Machine-learning estimates, not calculations

* GaP in F-43m, migration of interstitial Ca, zinc-blende, charge +2: estimated r2SCAN activation energy for migration 1.5 eV
* 4H-SiC, complex of sulfur replacing a carbon atom and a Li_i interstitial: estimated HSE06 binding energy for E_F pinned at the valence band's top -0.82 eV
* alpha-quartz GeO2, B on the Ge site paired with P in place of one Ge atom: ML-HSE06 binding energy of the neutral pair 4.74 eV
* monoclinic HfO2, extra Cu atom between lattice sites in the first coordination shell of one Ta atom in place of a host Hf atom: estimated HSE06 (remark: shallow levels aren't counted) energy of the +2/+1 transition above the valence band top 4.17 eV
* α-quartz SiO2 in P3221, single Cu interstitial directly beside P substituting for O: estimated HSE06 pair binding energy for a Fermi level at the conduction band's bottom 0.24 eV
* zinc-blende GaAs in F-43m, nearest-neighbor pair of interstitial Cl and substitutional C on the As sublattice: ML-predicted HSE06 (remark: shallow levels aren't counted) thermodynamic charge transition level (0/-1) from the valence band 1.17 eV
* monoclinic ZrO2 in P21/c, Sn on Zr's site next to Sn on Zr's site: surrogate HSE06 binding energy with the Fermi level at mid-gap 0.12 eV
* TiO2 in P42/mnm, Ti-site Fe with an adjacent Ti vacancy with charge -5, rutile: ML-r2SCAN migration barrier 1.69 eV
* wurtzite AlN, nearest-neighbour pair of Ba substituting for Al and Ge on the Al sublattice: ML-HSE06 energy gain upon Ba_Al(-1) + Ge_Al(-1) → Ba_Al–Ge_Al(-2) 0.06 eV
* zinc-blende InP, nearest-neighbor pair of a vacant indium site and gallium replacing a phosphorus atom: ML-predicted HSE06 binding energy for E_F pinned at the conduction band's bottom 0.59 eV
* tetragonal SrTiO3, Fe_Ti-Cu_i complex: estimated HSE06 neutral binding energy 2.76 eV
* zinc-blende ZnTe, Cu in place of one Zn atom next to Hf substituting for Zn: ML-HSE06 energy gain upon Cu_Zn(-1) + Hf_Zn(+2) → Cu_Zn–Hf_Zn(+1) 0.64 eV
* 2H-WSe2 in P63/mmc, single C atom replacing Se and La on the W sublattice on neighbouring sites: estimated HSE06 (remark: shallow levels aren't counted) charge transition level (0/-1) below the conduction band minimum 0.86 eV
* rock-salt MgO, Ba on Mg's site next to interstitial O: estimated HSE06 fixed-charge binding energy for Ba_Mg(0) + O_i(0) → Ba_Mg–O_i(0) 0.39 eV
* wurtzite ZnO, Cd on Zn's site next to Hf on Zn's site: ML-HSE06 complex binding energy for total charge +2 0.12 eV
* bixbyite Y2O3, B interstitial carrying total charge -1: ML-estimated HSE06 migration barrier 1.65 eV